Estimated by a model fitted to DFT

wurtzite AlN, hafnium interstitial migration, charge state +1 / ML-predicted HSE06 / migration barrier: 1.79 eV
diamond-cubic Ge, palladium interstitial migration, charge state +1 / ML-estimated r2SCAN / migration barrier: 0.13 eV
zinc-blende GaAs, hafnium interstitial migration, charge state +1 / ML-estimated HSE06 / migration barrier: 2.04 eV
SnO (P4/nmm), Mo migration by the interstitial mechanism, tetragonal, charge +4 / surrogate HSE06 / migration barrier: 1.29 eV